| crystal | symmetry | theory | formation energy [eV per atom] |
|---|---|---|---|
| Ga<sub>4</sub>LaCa<sub>2</sub> | #71 | ML-r²SCAN | -0.6 |